Provenance: each value below was estimated by a machine-learned model emulating the named method, and none was calculated or measured. Some random noise has been added.

For Ta(110) deposited over 2.8 atoms/nm² of Cr on YTaO4(010) (M′-fergusonite structure) (remark: this method failed a lab check: a work of adhesion's change between two substrates), we find the ML-estimated r2SCAN+rVV10 work of separation to be 1.05 J/m².
System: the In(101)/Mo-ended CuAl2-type Mo2B(001) junction incorporating N at 8.2 atoms per nm² (remark: this method has passed no lab check, and failed one on pairs that react); functional: ML-estimated r2SCAN+rVV10; impurity-modified work of separation: 1.5 J/m².
For an overlayer of Pb(001) on TiO2-ended cubic perovskite-type SrTiO3(001) with 7.4 atoms of O per square nanometre at the buried interface (remark: this method failed a lab check: a work of adhesion's change between two substrates), we find the ML-estimated r2SCAN+rVV10 relaxed separation work (lower of the values for leaving the impurity on the film or on the substrate) to be 0.5 J/m2.
Our ML-estimated r2SCAN+rVV10 estimate of the relaxed film-substrate work of separation for the W(110)/SiO2(111) (α-cristobalite structure) interface after the addition of Cr at an areal density of 5.7 nm^-2 (remark: this method failed a lab check: a work of adhesion's change between two substrates) is about 1.7 J/m².
The entry for the interface between Sn(100) and Al2O3(100) (β-gallia structure) containing O at a dose of 3.1e14 cm^-2 (remark: not checked against measurements) records the ML-estimated r2SCAN interfacial work of separation as 0.26 J/m2.
System: Ir(111) bonded to Na2O(111) (antifluorite structure) with 11.5 S atoms per square nanometre in between (remark: this method failed a lab check: a work of adhesion's change between two substrates); functional: ML-estimated r2SCAN+rVV10; film-substrate work of separation (including relaxation, with the impurity remaining on the surface where it is more stable): 0.5 J/m2.
If ML-estimated r2SCAN+rVV10 is used for an overlayer of Ni(111) on Hf-ended orthorhombic perovskite-type SrHfO3(010) with 13.0 Cl atoms per square nanometre at the buried interface (remark: this method failed a lab check: a work of adhesion's change between two substrates), the resulting impurity-modified work of separation is 0.73 J/m².
Using ML-estimated r2SCAN, we find that the relaxed work of separation (cost per unit area of detaching the film, with the impurity on the more favourable face) for the Al3Sc(111)/Sn-ended 211 MAX-type Zr2SnC(0001) stack with 0.56 ML of B between the layers (remark: not checked against measurements) is about 1.32 J/m2.
This section concerns Pt(001) on WO3(010) (monoclinic tungsten trioxide structure) with B at an areal density of 12.6 nm^-2 where the two meet (remark: not checked against measurements), whose interfacial work of separation in ML-estimated r2SCAN is 1.1 J/m2.
If you need the impurity-modified work of separation for the interface between Mo(110) and TiO2-ended SrTiO3(001) (cubic perovskite structure) containing a sheet density of 8.2e14 O atoms per cm² (remark: not checked against measurements), ML-estimated r2SCAN gives 0.8 J/m2.
Going by ML-estimated r2SCAN, the relaxed work of separation for TiSi-ended Ti5Si3(0001) (Mn5Si3 structure) coated with Cu(001), with an amount of N equivalent to 0.53 ML at the boundary (remark: not checked against measurements) should be about 0.93 J/m².
ML-estimated r2SCAN+rVV10 | the Bi(0001)-on-B-ended ZrB2(0001) (aluminium diboride structure) interface carrying S at a dose of 3.5e14 cm^-2 (remark: this method has passed no lab check, and failed one on pairs that react) | relaxed adhesion energy (work per area to split the interface, minimized over which surface keeps the impurity) | 1.03 J/m2
